Neural-network predictions for known or invented materials (not first-principles results):

Formula, Symmetry, Functional, Birefringence Δn at long wavelengths
triclinic MnFe6Mo4PtO24, No. 2, ML-r2SCAN+U shifted to the HSE06 gap, 0.081